Estimates for ideal, clean interfaces

Compound; Functional; Remark; Work of separation [J/m²]
Na(110) on Ta-ended TaN(10−12) (tungsten carbide structure); ML-predicted r2SCAN+rVV10; this method has passed no lab check, and failed one on pairs that react; 1.45
Zn(10-10) (P6_3/mmc) on RbCl(110) (Fm-3m); ML-predicted r2SCAN+rVV10; this method failed a lab check: work of separation; 0.32
Ti5Si3(10-11) (P6_3/mcm) on Sr3GaN3(10-11) (P6_3/m); ML-predicted r2SCAN+rVV10; this method failed a lab check: work of separation; 2.51
Co2FeAl(111) (Fm-3m) on InP(111)B (F-43m); ML-predicted r2SCAN+rVV10; this method failed a lab check: work of separation; 3.54
LaZn(100) (Pm-3m) on NbN(100) (Fm-3m); ML-predicted r2SCAN+rVV10; -; 2.04
Hf3Al3C5(0001) (P6_3/mmc) on AlB2(10-12) (P6/mmm); ML-predicted r2SCAN+rVV10; -; 2.32
Fm-3m NiSi2(111) on I-42d CuInSe2(101); ML-predicted r2SCAN+rVV10; this method failed a lab check: work of separation; 1.06
Co2Al9(001) (P2_1/c) on NbN(100) (Fm-3m); ML-predicted r2SCAN+rVV10; -; 2.17
Cmcm ZrGe2(001) on I4/mmm TiAl3(001); ML-predicted r2SCAN+rVV10; -; 2.96
LaNi2(100) (Fd-3m) on Ra(110) (Im-3m); ML-predicted r2SCAN+rVV10; -; 1.31
Ir(100) (Fm-3m) on Pt3Te4(0001) (R-3m); ML-predicted r2SCAN+rVV10; -; 2.52
LaSe(100) (Fm-3m) on CaAgAs(10-10) (P-62m); ML-predicted r2SCAN+rVV10; this method failed a lab check: work of separation; 1.25
LaRu2(110) (Fd-3m) on MoP(10-11) (P-6m2); ML-predicted r2SCAN+rVV10; -; 3.79
TiSi2(010) (Cmcm) on Hf2S(0001) (P6_3/mmc); ML-predicted r2SCAN+rVV10; -; 4.37
I41/a SrAu2O4(112) on P63mc CdS(10-10); ML-predicted r2SCAN+rVV10; -; 1.09
P63/mmc Pt2B(10-10) on P63/mmc Ru(0001); ML-predicted r2SCAN+rVV10; -; 4.26
Pm-3m ScPd3(100) on Fm-3m Au(110); ML-predicted r2SCAN+rVV10; -; 3.48
Th(100) (Fm-3m) on NbAu2(11-20) (P6/mmm); ML-predicted r2SCAN+rVV10; -; 3.22
TiSb2(112) (I4/mcm) on Er2O2Se(0001) (P-3m1); ML-predicted r2SCAN+rVV10; this method failed a lab check: work of separation; 0.98
YMg(100) (Pm-3m) on TiSi2(010) (Cmcm); ML-predicted r2SCAN+rVV10; -; 3.02
P4/nmm LaCuOS(102) on P4mm BaTiO3(100); ML-predicted r2SCAN+rVV10; -; 1.58
I4/m Nb5Te4(100) on Fd-3m HfMo2(110); ML-predicted r2SCAN+rVV10; -; 2.09
NdZn(110) (Pm-3m) on K2S(111) (Fm-3m); ML-predicted r2SCAN+rVV10; this method failed a lab check: work of separation; 0.42
Fe(110) on top of Ta2O5(110); ML-predicted r2SCAN+rVV10; this method failed a lab check: a work of adhesion's change between two substrates; 1.39
LaCd(110) (Pm-3m) on ZnAl2S4(110) (Fd-3m); ML-predicted r2SCAN+rVV10; this method failed a lab check: work of separation; 1.33
P63mc CdBr2(0001) [4H polytype] on P-3m1 Ag2BaS2(0001); ML-predicted r2SCAN+rVV10; -; 0.35
Pm-3m VRh3(110) on P6/mmm YGa2(11-20); ML-predicted r2SCAN+rVV10; -; 3.61
InSb(111)A (F-43m) on BaAgSb(11-20) (P6_3/mmc); ML-predicted r2SCAN+rVV10; -; 0.94
TiTc(110) (Pm-3m) on Hf3Te2(001) (I4/mmm); ML-predicted r2SCAN+rVV10; -; 1.59
Pm-3m NiAl(110) on C2/m TiO(201); ML-predicted r2SCAN+rVV10; -; 2.32
P63/mmc Ti2GaN(0001) on P21/c La2Si2O7(001); ML-predicted r2SCAN+rVV10; this method failed a lab check: work of separation; 1.75
Fm-3m TaN(100) on Pnma NiSi(011); ML-predicted r2SCAN+rVV10; -; 2.37